README: all listed values are machine-learned estimates of what the stated method would give and should not be cited as calculations or measurements. Some random noise has been added.

For interstitial F at an interface site in the BaGe/Si(001) stack (remark: an idealized interface), we find the surrogate r2SCAN segregation energy (best interface site versus semiconductor bulk, negative values favour pile-up) to be about -3.36 eV.
Based on surrogate r2SCAN, the segregation energy (final minus initial energy as the dopant leaves the semiconductor interior for the best interface site) for an extra Pt atom between lattice sites at the Si(110) face beneath a layer of Hf2Cu (remark: an idealized interface) is estimated at -3.3 eV.
As for interstitial Ni at the interface of Si(111) with an overlayer of CaGe2 (remark: an idealized interface), the segregation energy (negative when the best interface site is more stable than a site inside the semiconductor) with surrogate r2SCAN comes out at about -0.7 eV.
For the solute segregation energy (energy with the dopant at its preferred interface site less that with it in the semiconductor) for Se on the Ge sublattice at the junction of Ir2Si and Ge(001) (remark: an idealized interface), the surrogate r2SCAN value is -1.6 eV.
Checked the surrogate r2SCAN dopant segregation energy for the B_Si substitutional defect at the interface of amorphous Hf0.7Ga0.3O1.85 on SiGe3(001) (remark: an idealized interface; a learned potential made the glass) and got about -0.63 eV.
[surrogate r2SCAN] The segregation energy for an extra Zr atom between lattice sites at the interface that Si(001) forms with W (remark: an idealized interface) is -2.43 eV.
Density functional theory with surrogate r2SCAN puts the dopant segregation energy (best interface site relative to the semiconductor interior, negative if the interface is preferred) for the Hf_i defect placed at the PtSi-on-Ge(110) interface (remark: an idealized interface) at -2.82 eV.
Within surrogate r2SCAN, the energy of segregation (dopant at the optimal interface site minus dopant in the semiconductor) for the Ta2Si/Si(001) interface with an interstitial Na atom (remark: an idealized interface) comes to -0.8 eV.
Note on Mg on the Si sublattice at the boundary between Si(001) and a film of Na (remark: an idealized interface): dopant segregation energy (positive if the dopant prefers the semiconductor interior to every interface site) with surrogate r2SCAN is -1.9 eV.
Surrogate r2SCAN | a single Si atom replacing Ge in the interfacial region of NbB/Ge(111) (remark: an idealized interface) | segregation energy (final minus initial energy as the dopant leaves the semiconductor interior for the best interface site) | about 0.1 eV
The short answer is that the surrogate r2SCAN interface segregation energy (referenced to the dopant inside the semiconductor, negative if the best interface site attracts it) for the Sr/SiGe(001) heterointerface hosting an interstitial vanadium atom (remark: an idealized interface) is about -1.9 eV.
For an extra Ni atom between lattice sites at the Si(111) face beneath a layer of Al (remark: an idealized interface), surrogate r2SCAN gives the interface segregation energy as -1.6 eV.
The dopant segregation energy obtained with surrogate r2SCAN for the P-on-Si substitution at the interface of TiB2 on Si(111) (remark: an idealized interface) is -1.2 eV.
